Surrogate-model predictions (not simulated directly).

In$_x$Ga$_{1-x}$N (x = 0.25)/Al$_x$Ga$_{1-x}$N (x = 0.3125) heterojunction on a (10$\bar{1}$0) GaN substrate by ML-HSE06 + SOC (remark: this method failed a lab check) => conduction band offset E$_c$(Al$_{0.3125}$Ga$_{0.6875}$N) − E$_c$(In$_{0.25}$Ga$_{0.75}$N) 0.91 eV
Ge/ZnS$_{1-x}$Te$_x$ (x = 0.4375) heterojunction on a (110) Ge substrate by ML-HSE06 + SOC (remark: this method failed a lab check) => conduction band offset E$_c$(ZnS$_{0.5625}$Te$_{0.4375}$) − E$_c$(Ge) 0.34 eV
Si0.25Ge0.75/Si0.90625Sn0.09375 on Ge(001) by ML-HSE06 + SOC (remark: this method failed a lab check) => conduction band offset E$_c$(Si$_{0.90625}$Sn$_{0.09375}$) − E$_c$(Si$_{0.25}$Ge$_{0.75}$) -0.49 eV
In0.25Ga0.75As0.5Sb0.5/InAs0.75P0.25 on InAs(001) by ML-HSE06 + SOC (remark: this method failed a lab check) => conduction band offset E$_c$(InAs$_{0.75}$P$_{0.25}$) − E$_c$(In$_{0.25}$Ga$_{0.75}$As$_{0.5}$Sb$_{0.5}$) -0.27 eV
In$_x$Al$_{1-x}$P (x = 0.3125)/Al$_{0.375}$Ga$_{0.625}$As$_{0.625}$Sb$_{0.375}$ heterojunction on a (110) GaAs substrate by ML-HSE06 + SOC (remark: this method failed a lab check) => conduction band offset E$_c$(Al$_{0.375}$Ga$_{0.625}$As$_{0.625}$Sb$_{0.375}$) − E$_c$(In$_{0.3125}$Al$_{0.6875}$P) 0.17 eV
In0.3125Ga0.6875As0.3125P0.6875/AlAs0.25Sb0.75 on In0.875Al0.125As(001) by ML-HSE06 + SOC (remark: this method failed a lab check) => conduction band offset E$_c$(AlAs$_{0.25}$Sb$_{0.75}$) − E$_c$(In$_{0.3125}$Ga$_{0.6875}$As$_{0.3125}$P$_{0.6875}$) 0.82 eV
In0.1875Al0.8125As0.8125Sb0.1875/Al0.9375Ga0.0625As0.9375Sb0.0625 on GaAs(001) by ML-HSE06 + SOC (remark: this method failed a lab check) => conduction band offset E$_c$(Al$_{0.9375}$Ga$_{0.0625}$As$_{0.9375}$Sb$_{0.0625}$) − E$_c$(In$_{0.1875}$Al$_{0.8125}$As$_{0.8125}$Sb$_{0.1875}$) 0.01 eV
In$_{0.0625}$Al$_{0.3125}$Ga$_{0.625}$As/Al$_{0.625}$Ga$_{0.375}$As$_{0.5}$P$_{0.5}$ heterojunction on a (001) InP substrate by ML-HSE06 + SOC (remark: this method failed a lab check) => conduction band offset E$_c$(Al$_{0.625}$Ga$_{0.375}$As$_{0.5}$P$_{0.5}$) − E$_c$(In$_{0.0625}$Al$_{0.3125}$Ga$_{0.625}$As) 0.04 eV